Neural-network predictions (not simulated directly)

interface of ZnCdSe (Zn fraction 0.4375) with MgSe on Si0.75Ge0.25(001) / ML-HSE06 + SOC (remark: this method failed a lab check) / hole barrier from the first layer into the second 0.9 eV
interface of AlGaAs (Al fraction 0.1875) with Al0.875Ga0.125As0.625Sb0.375 on GaAs(001) / ML-HSE06 + SOC (remark: this method failed a lab check) / hole barrier from the first layer into the second -0.3 eV
interface of InGaAs (In fraction 0.8125) with In0.25Al0.5625Ga0.1875As on In0.625Al0.375As(001) / ML-HSE06 + SOC (remark: this method failed a lab check) / hole barrier from the first layer into the second 0.2 eV
interface of InAsP (P fraction 0.6875) with InAsP (P fraction 0.4375) on InP(001) / ML-HSE06 + SOC (remark: this method failed a lab check) / hole barrier from the first layer into the second -0.1 eV
interface of In0.75Ga0.25As0.25P0.75 with InAlP (In fraction 0.375) on In0.875Ga0.125P(001) / ML-HSE06 + SOC (remark: this method failed a lab check) / hole barrier from the first layer into the second 0.3 eV
In0.6875Ga0.3125As/In0.125Ga0.875As0.125Sb0.875 on GaSb(001) / ML-HSE06 + SOC (remark: this method failed a lab check) / hole barrier from the first layer into the second -0.4 eV
interface of InGaAs (In fraction 0.4375) with InAs on InP(001) / ML-HSE06 + SOC (remark: this method failed a lab check) / hole barrier from the first layer into the second -0.1 eV
interface of ZnCdS (Zn fraction 0.3125) with CdSTe (Te fraction 0.625) on InAs(110) / ML-HSE06 + SOC (remark: this method failed a lab check) / hole barrier from the first layer into the second -0.9 eV
interface of AlGaAs (Al fraction 0.5) with InAlAs (In fraction 0.375) on InP(001) / ML-HSE06 + SOC (remark: this method failed a lab check) / hole barrier from the first layer into the second 0.2 eV
ZnS0.1875Te0.8125/MgSe on InP(001) / ML-HSE06 + SOC (remark: this method failed a lab check) / hole barrier from the first layer into the second 1.8 eV
interface of GaAsSb (Sb fraction 0.375) with In0.8125Al0.1875As0.0625P0.9375 on In0.25Al0.75As(001) / ML-HSE06 + SOC (remark: this method failed a lab check) / hole barrier from the first layer into the second 0.9 eV
interface of In0.25Ga0.75As0.125Sb0.875 with Zn0.125Cd0.1875Mg0.6875Se on InP(001) / ML-HSE06 + SOC (remark: this method failed a lab check) / hole barrier from the first layer into the second 2.3 eV
interface of In0.3125Al0.4375Ga0.25N with InGaN (In fraction 0.125) on GaN(0001) / ML-HSE06 + SOC (remark: this method failed a lab check) / hole barrier from the first layer into the second -0.1 eV
interface of InP with AlAs on GaSb(110) / ML-HSE06 + SOC (remark: this method failed a lab check) / hole barrier from the first layer into the second -0.1 eV
interface of HgCdS (Hg fraction 0.0625) with InAlP (In fraction 0.3125) on GaAs(001) / ML-HSE06 + SOC (remark: this method failed a lab check) / hole barrier from the first layer into the second -0.6 eV
interface of Zn0.125Cd0.5Mg0.375S0.4375Se0.5625 with In0.75Al0.25As0.5P0.5 on InP(001) / ML-HSE06 + SOC (remark: this method failed a lab check) / hole barrier from the first layer into the second -1.0 eV